Predictions of a model fitted to DFT for possibly hypothetical materials (not simulated directly).

[ML-DD-RSH-CAM] Bi2Si3O9 in P6_3/m, hexagonal, Pb substitutional on Bi (Pb_Bi) (remark: further charges may be stable): (0/-) CTL above the VBM = 1.9 eV
[ML-DD-RSH-CAM] GdMgCuAs2 in P3m1, O on As's site (remark: further charges may be stable): (0/-) CTL above the VBM = 0.7 eV
[ML-r²SCAN with HSE06 band edges] Ni3ZrO5 in Cmcm, orthorhombic, vacancy on the Ni sublattice (V_Ni) (remark: further charges may be stable): (0/-) CTL above the VBM = 0.9 eV
[ML-HSE06] Ge in Fd-3m, Al on Ge's site (remark: further charges may be stable): (0/-) CTL above the VBM = 0.0 eV
[ML-r²SCAN+rVV10 with HSE06 band edges] Ba2SnHgBi2S8 in R-3, Er on Ba's site (remark: further charges may be stable; 4f levels left out): (0/-) CTL above the VBM = 1.4 eV
[ML-HSE06] Ca2Hf5O12 in P-1, triclinic, Ca antisite on the Hf site (Ca_Hf) (remark: further charges may be stable): (0/-) CTL above the VBM = 0.9 eV
[ML-r²SCAN with HSE06 band edges] Ba2TaN3 in C2/c, monoclinic, W substitutional on Ta (W_Ta) (remark: further charges may be stable): (0/-) CTL above the VBM = 3.0 eV
[ML-r²SCAN with HSE06 band edges] C7H5NO5 in P-1, triclinic, Mn substitutional on N (Mn_N) (remark: further charges may be stable): (0/-) CTL above the VBM = 2.4 eV
[ML-r²SCAN with HSE06 band edges] LaY7O12 in C2/c, monoclinic, Pm substitutional on Y (Pm_Y) (remark: further charges may be stable; 4f levels left out): (0/-) CTL above the VBM = 5.3 eV
[ML-r²SCAN with HSE06 band edges] Sr2MgN2 in P2_1/m, monoclinic, Mg antisite on the N site (Mg_N) (remark: further charges may be stable): (0/-) CTL above the VBM = 1.8 eV
[ML-r²SCAN with HSE06 band edges] Ca3Ge2As4 in P21/c, C on As's site (remark: further charges may be stable): (0/-) CTL above the VBM = 0.0 eV
[ML-HSE06] KAuH3 in Cmmm, orthorhombic, Co substitutional on Au (Co_Au) (remark: further charges may be stable): (0/-) CTL above the VBM = 1.6 eV